Estimates, from a fitted model

Columns: ML-estimated formation enthalpy [eV/at.]; ML-estimated heat conductivity [W/(m K)]; ML-estimated polycrystalline bulk modulus [GPa]
LiBCl₄ is -1.45 1.53 9.8
Li₄CaN₂ is -0.56 4.60 60
BeSe2 [Ibam] is -0.56 4.78 63
Cd₂Cs₃ is -0.06 1.72 5.3
rhombohedral TbOF [R3̄m] is -4.21 5.3 141
HgCd₂Cs₅Cl₁₁ is -1.82 0.52 20.1
cubic Gd₄As₃ [I4̄3d] is -1.45 2.15 76
CaSb₂O₄ is -2.05 2.36 36.0
FeLi2 [P-3m1] is 0.08 28.8 31.1
Rh₃Lu₅ is -0.80 13.5 96
RbC is 0.00 2.14 17.0
Fe₂Sm₄O₉ is -3.13 3.97 145
Ca₈Ta₂O₁₃ is -3.34 2.50 119
NiMn₂ is -0.13 25.3 105
Ca₄Sb₃ is -1.12 1.21 42.6
Ti₄P is -0.70 6.8 137
cesium selenide is -1.32 0.78 13.8
Ba₂F₁₀HfRb₂ is -3.92 1.28 40.0
Pt₃Ba is -0.56 18.9 123
Ta23C6 is -0.42 33.7 241
Ag₃SbS₄ is -0.17 0.487 41.0
Ba₇Ge₂ is -0.36 0.51 14.9
Cr₃Al is -0.15 17.2 145
Rh3Se is -0.15 8.6 187
TiCo₂F is -1.20 27.6 174
Cu₃Ca₂Sr₃N₄ is -0.64 2.82 76
Pd₃ZnO₄ is -0.88 10.3 205
Ru₂Sn is 0.04 8.5 204
Ho2Fe3Si is -0.44 2.88 118
AlSmS₃ is -1.87 1.31 84
RbH₂IO is -1.26 0.94 12.7
Sc₂LiF₆ is -3.81 3.04 73